Task: estimate the ML-r2SCAN meta-GGA result for O₂₀Pt₇Zr₃ (R32).
Answer: ε_s 13.6

Task: estimate the ML model of a dielectric-dependent hybrid + SOC result for β-Al₁.₂₅In₀.₂₅Ga₀.₅O₃/β-Al₀.₇₅In₀.₅Ga₀.₇₅O₃, pseudomorphic on β-Ga₂O₃(001) (remark: this method failed a lab check).
Answer: CBM of β-Al₀.₇₅In₀.₅Ga₀.₇₅O₃ relative to β-Al₁.₂₅In₀.₂₅Ga₀.₅O₃ -0.60 eV

Task: estimate the ML-r2SCAN+rVV10 result for a CuITe₂Zn₂(10-10) slab (P3m1).
Answer: VBM depth below vacuum 5.16 eV

Q: What does ML-r2SCAN+D4 give for Co₁₀In₆Sc₄Si₁₅ (P6₃)?
A: The formation energy per atom is -0.44 eV/atom.

Task: estimate the ML-r2SCAN+U and HSE06 result for KV(SO4)2 (C2/m).
Answer: electronic contribution to the dielectric constant 2.59

Q: What does an ML model of a dielectric-dependent hybrid + SOC give for La₀.₅Bi₀.₅Al₀.₇₅In₀.₂₅O₃/KₓAg₁₋ₓSbO₃ (x = 0.5), pseudomorphic on BiAl₀.₇₅Ga₀.₂₅O₃(001) (remark: this method failed a lab check)?
A: The VBM of La₀.₅Bi₀.₅Al₀.₇₅In₀.₂₅O₃ relative to K₀.₅Ag₀.₅SbO₃ is 0.08 eV.

Task: estimate the ML-r2SCAN meta-GGA result for a LaNiSc₂(041) slab (Cmmm).
Answer: surface energy 1.05 J/m2

Q: What does ML-HSE06 + SOC give for Si₁₋ₓGeₓ (x = 0.28125)/Si₁₋ₓGeₓ (x = 0.9375), pseudomorphic on Ge₀.₉Sn₀.₁(001) (remark: this method failed a lab check)?
A: The VBM of Si₀.₇₁₈₇₅Ge₀.₂₈₁₂₅ relative to Si₀.₀₆₂₅Ge₀.₉₃₇₅ is -0.32 eV.

Task: estimate the ML-r2SCAN meta-GGA result for Ce2SnO2 (I4/mmm).
Answer: resistivity ρ at 300 K 60 uOhm cm

Q: What does an ML model of a dielectric-dependent hybrid + SOC give for SrGeO3/LaScO3 on BaTiO3(001) (remark: this method failed a lab check)?
A: The VBM of SrGeO₃ relative to LaScO₃ is 0.06 eV.

Q: What does ML-r2SCAN+rVV10 give for a terbium nitride (100)/Bi₂OS₂ (001) stack (remark: this method failed a lab check)?
A: The W_sep is 0.71 J/m2.

Task: estimate the ML-r2SCAN meta-GGA result for Ga₆Nb₃Pt₂Sc₄Si₃ (P4mm).
Answer: Drude plasma energy ħΩ_p 2.49 eV

Q: What does ML-r2SCAN+rVV10 give for the cobalt disilicide (111)/single-layer phosphorene junction?
A: The energy per unit area to separate the interface into unrelaxed slabs is 1.28 J/m2.

Task: estimate the ML-r2SCAN+rVV10 result for an iridium (111)/Cu₃VS₄ (100) stack (remark: this method failed a lab check).
Answer: W_sep 1.47 J/m2

Q: What does ML-r2SCAN+rVV10 give for an ordered Sn₀.₁₂₅Si₀.₈₇₅(116) slab (I-42m)?
A: The surface energy is 1.49 J/m2.

Task: estimate the ML-r2SCAN meta-GGA result for a Sr₃Ti₅(0001) slab (P6₃/mcm).
Answer: surface energy 0.50 J/m2

Task: estimate the ML-r2SCAN+rVV10 with HSE06 band edges result for monolayer antimonene on Ga(010) (remark: this method failed a lab check).
Answer: electron barrier height 0.78 eV

Q: What does ML-r2SCAN meta-GGA give for B₂Ge₄Rh₉ (I-42m)?
A: The Drude plasma energy ħΩ_p is 2.62 eV.

Q: What does ML-r2SCAN meta-GGA give for O₇Rb₂Se₂ (C2/c)?
A: The ε_s is 5.74.

Task: estimate the ML model of a learned potential result for La₀.₅₈Si₀.₃₃Mg₀.₀₉O₁.₆₂ glass.
Answer: specific mass 5.03 g cm⁻³

Q: What does ML-r2SCAN with HSE06 band edges give for an Al dopant on a Ge site (Al_{Ge}) in Ge₂O₆Si (C2/c) (remark: further charges may be stable)?
A: The (0/-1) thermodynamic transition level above the valence band edge is 2.26 eV.

Task: estimate the ML-HSE06 + SOC result for InₓGa₁₋ₓN (x = 0.3125)/InₓGa₁₋ₓN (x = 0.125), pseudomorphic on GaN(0001) (remark: this method failed a lab check).
Answer: CBM of In₀.₁₂₅Ga₀.₈₇₅N relative to In₀.₃₁₂₅Ga₀.₆₈₇₅N 0.48 eV

Q: What does ML-r2SCAN+rVV10 give for AgCd₂GaTe₄ (Cm) (temperature: 300)?
A: The Tr(κ_L)/3 of the isotopically pure material at room temperature (BTE, r2SCAN functional) is 1.11 W m⁻¹ K⁻¹.

Task: estimate the ML-r2SCAN meta-GGA result for a solid solution of thallium in aluminum at a temperature of 400 K.
Answer: Gibbs energy of GB segregation -0.77 eV

Q: What does ML-r2SCAN meta-GGA give for B₂Mg (P6/mmm)?
A: The formation energy per atom is -0.13 eV/atom.

Task: estimate the ML-r2SCAN+rVV10 result for a CuAu (101) coating on La-terminated lanthanum oxyorthosilicate (010) (remark: this method failed a lab check).
Answer: W_sep 0.84 J/m2

Q: What does ML-HSE06 + SOC give for indium phosphide/AlAs₁₋ₓSbₓ (x = 0.3125), pseudomorphic on In₀.₁₂₅Ga₀.₈₇₅As(001) (remark: this method failed a lab check)?
A: The CBM of AlAs₀.₆₈₇₅Sb₀.₃₁₂₅ relative to InP is 0.36 eV.

Task: estimate the ML-r2SCAN+rVV10 with HSE06 band edges result for a bismuth (0001) coating on thorium dioxide (110).
Answer: electron barrier height 4.27 eV

Task: estimate the ML-r2SCAN+rVV10 result for Ca₄Mg₂N₂Na₁₂P (Pmma).
Answer: shear modulus μ 8.0 GPa

Task: estimate the ML-r2SCAN+rVV10 with HSE06 band edges result for a thallium chloride (100)/lithium chloride (100) stack.
Answer: VBM of TlCl relative to LiCl 2.69 eV

Task: estimate the ML-HSE06 + SOC result for CdSe₁₋ₓTeₓ (x = 0.25)/Si₁₋ₓGeₓ (x = 0.625), pseudomorphic on Zn₀.₅₇₅Cd₀.₄₂₅Se(110) (remark: this method failed a lab check).
Answer: VBM of CdSe₀.₇₅Te₀.₂₅ relative to Si₀.₃₇₅Ge₀.₆₂₅ -0.71 eV

Q: What does ML-r2SCAN meta-GGA give for V2Fe3Ni3 (Pmmm)?
A: The bulk modulus B_0 is 173 GPa.